AgAcSe2 in P63mc, (10-10) surface by ML-RPBE → adsorption energy of CO by RPBE -0.17 eV
Nb2CS2/monolayer h-BN junction by ML-r2SCAN+rVV10 with HSE06 band edges (remark: this method failed a lab check) → electron barrier 3.98 eV
RaSr2(PO4)2 in R-3m, (01-12) surface plane by ML-DFT (r2SCAN) → ionization energy 5.56 eV
Li4BeSi2S7 in Cc by ML-hybrid DFT (HSE06) → estimated band gap 4.35 eV